SrInH5 (Pbcm, orthorhombic)
functional: ML-DFT (r2SCAN)
bulk elastic modulus: 34.4 GPa

ordered Cs0.875Na0.125Bi2 (C2/m, monoclinic)
functional: ML-r²SCAN+rVV10
bulk elastic modulus: 14.6 GPa

La3Bi2Co (P-3m1, trigonal)
functional: ML-r²SCAN+rVV10
bulk elastic modulus: 56 GPa

BaSr7InPd30Au14 (P4/mbm, tetragonal)
functional: ML-DFT (r2SCAN)
bulk elastic modulus: 116 GPa